Neural-network predictions for real and hypothetical materials (not first-principles results)

We ran an ML model of a learned potential on SiTeSe glass (atomic ratio Si:Te:Se = 59:12:29) and found that its density is 3.48 g/cm³.

We ran ML-r2SCAN meta-GGA on TaAl₁₂ (space group R-3) and found that its bulk modulus is 98 GPa.